Estimated by a model fitted to DFT

According to ML-predicted HSE06, beryllium in place of one silicon atom paired with a nitrogen atom occupying a silicon site in 4H-SiC (P63mc) (remark: shallow levels aren't counted) has a location of ε(+1/0) above the valence band edge of 0.02 eV.

According to estimated HSE06, the Re_Hf-Si_Hf complex in monoclinic HfO2 (remark: shallow levels aren't counted) has a +1/0 charge-state transition energy above the VBM of 3.86 eV.

At the ML-estimated HSE06 level, Li on Ga's site next to Mo on Ga's site in β-Ga2O3 (remark: shallow levels aren't counted) shows a -1/-2 thermodynamic level (from VBM) of 4.08 eV.

At the ML-predicted HSE06 level, a single Cr interstitial with an interstitial Ni atom as its nearest neighbour in silicon (remark: shallow levels aren't counted) shows a location of ε(+1/0) above the valence band edge of 1.06 eV.